Estimated by a model fitted to DFT

Task: estimate the ML-HSE06 result for a Cu interstitial beside As in place of one N atom in wurtzite GaN (space group P63mc) (remark: shallow levels aren't counted).
Answer: thermodynamic charge transition level (+1/-1) from the valence band 3.04 eV